ML estimates (not calculations):

## Ca6NiAl2 (P42/mnm)
ML-r2SCAN meta-GGA results
interband ε2 (0.5 eV): 64

## Y2MnAl3 (R-3m)
ML-r2SCAN meta-GGA results
interband ε2 (0.5 eV): 52

## Ga7Ba2Si (P-4m2, tetragonal)
ML-r2SCAN meta-GGA results
interband ε2 (0.5 eV): 47

## Al4Mn3Gd (Pmmm, orthorhombic)
ML-r2SCAN meta-GGA results
interband ε2 (0.5 eV): 56

## AgPd8Te2 (I4_132, cubic)
ML-r2SCAN meta-GGA results
interband ε2 (0.5 eV): 85

## Tb5Si3Al (P6_3/mcm, hexagonal)
ML-r2SCAN meta-GGA results
interband ε2 (0.5 eV): 40.3

## Rh3Sr2As3 (Immm, orthorhombic)
ML-r2SCAN meta-GGA results
interband ε2 (0.5 eV): 44.9

## In3IrRh2Mg3 (P-62m, hexagonal)
ML-r2SCAN meta-GGA results
interband ε2 (0.5 eV): 63

## Sn2SiC (R-3m, rhombohedral)
ML-r2SCAN meta-GGA results
interband ε2 (0.5 eV): 18.1

## CaIr3Sb2 (C2/m)
ML-r2SCAN meta-GGA results
interband ε2 (0.5 eV): 43.6

## Cu2RhCa2 (Immm, orthorhombic)
ML-r2SCAN meta-GGA results
interband ε2 (0.5 eV): 36.1

## Sc4CaSe5 (I4/m, tetragonal)
ML-r2SCAN meta-GGA results
interband ε2 (0.5 eV): 23.6

## Mg3HoGdB4 (P-43m, cubic)
ML-r2SCAN meta-GGA results
interband ε2 (0.5 eV): 50

## GaCuCa4 (I422, tetragonal)
ML-r2SCAN meta-GGA results
interband ε2 (0.5 eV): 76

## Zn4Pt4Tb3 (Immm, orthorhombic)
ML-r2SCAN meta-GGA results
interband ε2 (0.5 eV): 84

## La6MgAl2Co2Ag13 (P63/mmc)
ML-r2SCAN meta-GGA results
interband ε2 (0.5 eV): 96

## ordered MgGa1.5Al0.5 (Cm, monoclinic)
ML-r2SCAN meta-GGA results
interband ε2 (0.5 eV): 53

## Na2MgPb (P6/mmm)
ML-r2SCAN meta-GGA results
interband ε2 (0.5 eV): 2.70

## Pd8AsSi2 (C2/m, monoclinic)
ML-r2SCAN meta-GGA results
interband ε2 (0.5 eV): 59

## Os2ZrCa2 (I4/mmm, tetragonal)
ML-r2SCAN meta-GGA results
interband ε2 (0.5 eV): 29.0

## Rh2DyN2As (I4/mmm, tetragonal)
ML-r2SCAN meta-GGA results
interband ε2 (0.5 eV): 25.3

## Sb4Au2Ge (R-3m)
ML-r2SCAN meta-GGA results
interband ε2 (0.5 eV): 146

## Sr3LaAl2Ga11Au (I4/mmm)
ML-r2SCAN meta-GGA results
interband ε2 (0.5 eV): 67

## ScTiV2 (P4/mmm)
ML-r2SCAN meta-GGA results
interband ε2 (0.5 eV): 34.9